Estimated by a model fitted to DFT

Formula & Space group & System & Theory & Remark & Result \\
\hline
monoclinic HfO$_2$ & - & defect pair of hafnium-site sodium and oxygen-site silicon (Na$_{Hf}$–Si$_{O}$) & ML-estimated HSE06 & shallow levels aren't counted & transition level above valence band (+1/-1) 3.43 eV \\
ordered Hf$_{0.5}$Zr$_{0.5}$O$_2$ & Pc, No. 7 & defect pair of zirconium-site arsenic and hafnium-site indium (As$_{Zr}$–In$_{Hf}$), atomically ordered alloy & surrogate HSE06 & shallow levels aren't counted & transition level above valence band (+1/0) 0.57 eV \\